Rough figures, taken from calculations and perturbed at random.

In this work, the average segregation energy per defect for a Σ11(332) grain boundary in Rh, second form, with C in hole 1 and S for its roomy atom and C for its tight atom at the approximate DFT-r2SCAN level is -0.44 eV.
Approximate DFT-r2SCAN puts the average segregation energy per defect for the Ru (21-30) GB + O interstitial (site #2) at -2.08 eV.
System: a Σ13(510) Mo grain boundary with O and C at interstitial sites 1 and 3, respectively; functional: approximate DFT-r2SCAN; average segregation energy per defect: about -1.6 eV.
Entry for a Σ27(115) grain boundary in Rh with P in hole 1: approximate r2SCAN (VASP, on a learned potential's structure, cutoff ev: 450, mesh ang: 32, semicore: True) average segregation energy per defect = -1.6 eV.
The average segregation energy per defect obtained with approximate LDA (VASP, on a learned potential's structure, mesh ang: 32) for a Σ19(331) grain boundary in Ir with P at interstitial site 1 is -2.08 eV.
In approximate DFT-r2SCAN, the average segregation energy per defect associated with a Σ17(530) grain boundary in molybdenum containing an interstitial oxygen impurity at site 3 is about -2.4 eV.
